# Output of a DFT surrogate for materials that may not exist

## Mg3Ag6In in P2_1/m
ML-PBEsol results
density: 7.80 g/cm³

## HgB2S4 in R-3
ML-r2SCAN results
electron mass (in the ab plane): 0.50 m_e

## SrMoF6 in C2/m
ML-r²SCAN+U and HSE06 results
total infrared intensity: 2439 km/mol

## ordered LiAlS1.5Se0.5 in C2
ML-r²SCAN+rVV10 results
distance to the next conduction band: 0.60 eV

## Mg14IrZn in P-6
ML-r2SCAN results
states at the Fermi level: 0.360 per eV per atom

## Pd3Cu2Ga in Cmmm
ML-r2SCAN results
estimated band gap with spin-orbit coupling: 0.00 eV

## V8P4H3O22F2 in P-1
ML-r²SCAN+U results
volume: 10.8 Å³/atom

## RbPuH2Cl8 in P-1
ML-r²SCAN+rVV10 results
estimated band gap with spin-orbit coupling: 1.15 eV

## ordered PrAgSe1.2S0.8 in R3
ML-r2SCAN results
remark: 4f levels left out
estimated least direct gap: 1.62 eV

## Ag2AlYS4 in I-4
ML-r²SCAN shifted to the HSE06 gap results
refractive index at 589 nm (across c): 2.44

## Mg15Sn2Sb9 in C2/m
ML-r²SCAN+rVV10 results
reflectance (633 nm): 40.1 %

## RhF3 in R-3c, S on F's site
ML-r²SCAN with HSE06 band edges results
remark: further charges may be stable
transition level below conduction band (+1/0): 2.38 eV

## amorphous In75Ga25 oxide
ML-r²SCAN+rVV10 results
remark: a learned potential made the glass
mean coordination of the cations: 5.38

## Ti2PdAu2 in Cmcm
ML-r2SCAN results
interband ε2 (1.5 eV): 21.8

## ZrSnO4 in Cmmm, Y_{Zr}
ML-r²SCAN, against HSE06's band edges results
defect's deepest level, from the nearer band edge: 0.65 eV

## CdH4TeO6 in R32
ML-r²SCAN+rVV10 results
cohesive energy: 3.66 eV/atom

## Cu2CdGeTe2Se2 in C2, Zn on Cu's site
ML-HSE06 results
remark: further charges may be stable
transition level below conduction band (+1/0): 0.00 eV

## MgNbRu2 in Fm-3m
ML-r2SCAN results
interband ε2 (3 eV): 25.8

## La6CoRu2Pt in R3
ML-r2SCAN results
lowest plasmon: 10.3 eV

## ScAsSe2O2 in P-1, at 300 K
ML-r²SCAN+rVV10 results
frequency below which heat is carried (50%): 45.1 cm-1

## Pd5Pt6Ga in Immm
ML-r2SCAN results
interband ε2 (0.75 eV): 82

## Ba2CuAg3Ge2 in P6_3/mcm
ML-r2SCAN results
resistivity times mean free path: 30.1 ×10⁻¹⁶ Ω m²

## Mo12H20F2GeSe2O2 in C2/c
ML-r²SCAN with spin–orbit coupling results
valence spin splitting: 0.00 meV

## Al9V15Fe12Sn2Ir2 in P4/mmm, v_{Al} (q = 0), Al-rich
ML-r2SCAN results
unrelaxed formation energy: 3.00 eV